Output of a DFT surrogate for possibly hypothetical materials (not simulated directly)

[ML-DFT (r2SCAN)] orthorhombic ordered Ba0.75Ca0.25O [Cmmm, no. 65]: static dielectric constant = 53.2
[ML-r²SCANh] cubic Ba2ZnTeO6 [Fm-3m, no. 225]: static dielectric constant = 17.5
[ML-DFT (r2SCAN)] C16H16O2S [P-1]: static dielectric constant = 3.79
[ML-r²SCAN and r²SCAN+rVV10] PdTe6I2 [P-1]: static dielectric constant = 28.4
[ML-r²SCAN+U and HSE06] Hf7Mo(P2O7)8 [P1]: static dielectric constant = 7.1
[ML-r²SCAN+U+rVV10 and HSE06] hexagonal ordered TiI1.5Br1.5 [P-62m, no. 189]: static dielectric constant = 6.8
[ML-DFT (r2SCAN)] Sm2ScGaO6 [R-3]: static dielectric constant = 28.8
[ML-DFT (r2SCAN)] rhombohedral H15WC16S2O6 [R3m, no. 160]: static dielectric constant = 4.01
[ML-r²SCAN and r²SCAN+rVV10] monoclinic KLuGeS4 [P2_1, no. 4]: static dielectric constant = 9.2
[ML-DFT (r2SCAN)] orthorhombic Ca4InVO8 [Cmmm, no. 65]: static dielectric constant = 39.8
[ML-r²SCAN0] BaCe(PO4)2 [C2/c]: static dielectric constant = 12.5
[ML-DFT (r2SCAN)] Tl3VO4 [P63]: static dielectric constant = 15.5
[ML-r²SCAN and r²SCAN+rVV10] orthorhombic Ba7Sr8CaMg8As16 [Cmc2_1, no. 36]: static dielectric constant = 16.3
[ML-r²SCAN0] monoclinic Rb3TcO5 [P2, no. 3]: static dielectric constant = 7.1
[ML-r²SCAN and r²SCAN+rVV10] RbTmHfSe4 [P-1]: static dielectric constant = 13.7
[ML-r²SCAN and r²SCAN+rVV10] triclinic SrCaMgSbP [P-1, no. 2]: static dielectric constant = 15.1
[ML-r²SCAN+U and HSE06] tetragonal Ba6SrV9FeF35 [P4/mmm, no. 123]: static dielectric constant = 8.8
[ML-r²SCAN and r²SCAN+rVV10] monoclinic AlReAgGeTe6 [P2, no. 3]: static dielectric constant = 16.3
[ML-r²SCAN+U and HSE06] rhombohedral BaBi3Fe3PoO12 [R3, no. 146]: static dielectric constant = 43.8
[ML-r²SCANh] rhombohedral Li7USe6 [R3, no. 146]: static dielectric constant = 10.8
[ML-DFT (r2SCAN)] orthorhombic CsNa2In3Se6 [Cmm2, no. 35]: static dielectric constant = 10.3
[ML-DFT (r2SCAN)] PoTe15O48 [R-3]: static dielectric constant = 14.8
[ML-PBE0] trigonal Sc4In2O9 [P-3c1, no. 165]: static dielectric constant = 15.8
[ML-r²SCAN and r²SCAN+rVV10] monoclinic HgZn2Se3 [Cc, no. 9]: static dielectric constant = 13.0